# Learned estimates of DFT results for real and hypothetical materials (not simulated directly)

When a silicon dopant on a magnesium site in Cd1 Mg1 Se2 (#156) (under the most favorable growth conditions for the defect) is calculated with ML-r2SCAN+rVV10 with HSE06 band edges (remark: further charges may be stable), the defect formation energy E^f for a mid-gap Fermi level is 0.89 eV. When interstitial Na in W2NCl9 (P21/c) is calculated with an ML model of the study of a defect (r2SCAN+rVV10, against HSE06's band edges, with one trapped carrier's self-interaction removed) (remark: further charges may be stable), the mid-gap defect formation energy in the most favourable chemical-potential limit is -0.56 eV. When a cadmium-site vacancy in C₁₂H₁₄CdN₄O₇S (#9) (under the most favorable growth conditions for the defect) is calculated with ML-r2SCAN with HSE06 band edges (remark: further charges may be stable), the defect formation energy E^f for a mid-gap Fermi level is 2.80 eV. When an arsenic dopant on a phosphorus site in Hg1 P14 Pb1 (#62) (under the most favorable growth conditions for the defect) is calculated with ML-r2SCAN with HSE06 band edges (remark: further charges may be stable), the defect formation energy E^f for a mid-gap Fermi level is 0.01 eV. When arsenic on the rubidium site in As2 Ge1 Rb2 (#72) (under the most favorable growth conditions for the defect) is calculated with ML-r2SCAN+rVV10 with HSE06 band edges (remark: further charges may be stable), the defect formation energy E^f for a mid-gap Fermi level is 1.40 eV. We ran an ML model of the study of a defect (r2SCAN, against HSE06's band edges) on an aluminum dopant on a silicon site in barium monosilicide (#19) (remark: further charges may be stable) and found that its mid-gap defect formation energy in the most favourable chemical-potential limit is 0.66 eV. We ran ML-r2SCAN with HSE06 band edges on a fluorine dopant on an oxygen site in 1:2 ordered perovskite barium magnesium tantalate (under the most favorable growth conditions for the defect) (remark: further charges may be stable) and found that its defect formation energy E^f for a mid-gap Fermi level is -1.03 eV. We ran an ML model of the study of a defect (r2SCAN, against HSE06's band edges) on a cobalt interstitial defect in Al4 C4 Si1 (#186) (remark: further charges may be stable) and found that its mid-gap defect formation energy in the most favourable chemical-potential limit is 3.49 eV. When silver on the barium site in Ag1 As1 Ba1 (#189) (under the most favorable growth conditions for the defect) is calculated with ML-r2SCAN with HSE06 band edges (remark: further charges may be stable), the defect formation energy E^f for a mid-gap Fermi level is 0.98 eV. When a nickel interstitial defect in Ba4 Be1 Ge2 N6 (#2) is calculated with an ML model of the study of a defect (r2SCAN, against HSE06's band edges) (remark: further charges may be stable), the mid-gap defect formation energy in the most favourable chemical-potential limit is 2.05 eV. When Si on Sb's site in MgTa2Ir3Sb3 (Cc) (in the growth that favours it most) is calculated with ML-r2SCAN with HSE06 band edges (remark: further charges may be stable), the defect formation energy E^f for a mid-gap Fermi level is 0.56 eV. We ran ML-r2SCAN with HSE06 band edges on a silicon-site vacancy in O9 Si4 Sr1 (#188) (under the most favorable growth conditions for the defect) (remark: further charges may be stable) and found that its defect formation energy E^f for a mid-gap Fermi level is 4.81 eV. We ran ML-r2SCAN with HSE06 band edges on a uranium-site vacancy in Ac3 In1 O12 U2 (#3) (under the most favorable growth conditions for the defect) (remark: further charges may be stable) and found that its defect formation energy E^f for a mid-gap Fermi level is 6.61 eV. We ran ML-r2SCAN with HSE06 band edges on hafnium on the magnesium site in Hf2 Mg1 O5 (#63) (under the most favorable growth conditions for the defect) (remark: further charges may be stable) and found that its defect formation energy E^f for a mid-gap Fermi level is -2.45 eV. When a lithium dopant on a calcium site in As2 Ca3 O18 Ta4 (#10) (under the most favorable growth conditions for the defect) is calculated with ML-r2SCAN with HSE06 band edges (remark: further charges may be stable), the defect formation energy E^f for a mid-gap Fermi level is 0.90 eV. We ran ML-r2SCAN with HSE06 band edges on a niobium dopant on a hafnium site in Hf3 O8 Ti1 (#2) (under the most favorable growth conditions for the defect) (remark: further charges may be stable) and found that its defect formation energy E^f for a mid-gap Fermi level is -0.26 eV. We ran ML-r2SCAN with HSE06 band edges on F on O's site in MgGaAlO4 (P4122) (in the growth that favours it most) (remark: further charges may be stable) and found that its defect formation energy E^f for a mid-gap Fermi level is 0.02 eV. We ran ML-r2SCAN with HSE06 band edges on a zinc dopant on an yttrium site in Bi1 O3 Y1 (#62) (under the most favorable growth conditions for the defect) (remark: further charges may be stable) and found that its defect formation energy E^f for a mid-gap Fermi level is 0.00 eV. When a hydrogen interstitial defect in Al1 In1 Sb2 (#33) is calculated with an ML model of the study of a defect (r2SCAN+rVV10, against HSE06's band edges) (remark: further charges may be stable), the mid-gap defect formation energy in the most favourable chemical-potential limit is 1.65 eV. We ran ML-r2SCAN+rVV10 with HSE06 band edges on a germanium dopant on an aluminum site in Al2 As3 K3 (#11) (under the most favorable growth conditions for the defect) (remark: further charges may be stable) and found that its defect formation energy E^f for a mid-gap Fermi level is 0.77 eV. We ran ML-r2SCAN+rVV10 with HSE06 band edges on a carbon dopant on a phosphorus site in Ag1 In3 P2 Se2 (#115) (under the most favorable growth conditions for the defect) (remark: further charges may be stable) and found that its defect formation energy E^f for a mid-gap Fermi level is 2.96 eV. We ran ML-r2SCAN with HSE06 band edges on a chromium dopant on a germanium site in Ag4 Ge2 Hg1 S7 (#9) (under the most favorable growth conditions for the defect) (remark: further charges may be stable) and found that its defect formation energy E^f for a mid-gap Fermi level is 0.95 eV. When interstitial Sc in SrSc2S4 (Pnma) (in the growth that favours it most) is calculated with ML-r2SCAN with HSE06 band edges (remark: further charges may be stable), the defect formation energy E^f for a mid-gap Fermi level is 1.21 eV. We ran ML-r2SCAN with HSE06 band edges on neodymium on the oxygen site in neodymium orthophosphate (#14) (under the most favorable growth conditions for the defect) (remark: further charges may be stable) and found that its defect formation energy E^f for a mid-gap Fermi level is 4.81 eV.